Output of a DFT surrogate for real and hypothetical materials

* HfTiMn4O12 (P-31m): ML-HSE06 estimated E_gap 3.2 eV
* La₂SnF₈ (C2/m): ML-HSE06 estimated E_gap 5.6 eV
* Nd₃WO₆(AlO₃) (C2/m): ML-HSE06 (remark: 4f levels left out) estimated E_gap 4.4 eV
* LuAcO₂Te (Pmmn): ML-DD-r2SCANH with spin-orbit coupling estimated E_gap 2.9 eV
* VFCl (P3m1): ML-HSE06 estimated E_gap 4.1 eV
* NaCu₃O₄ (Pm3̄n): ML-HSE06 estimated E_gap 0.0 eV
* Mg₂PtS₄ (Fd3̄m): ML-HSE06 estimated E_gap 0.9 eV
* Fe₄SiC₃ (P4̄m2): ML-HSE06 estimated E_gap 0.0 eV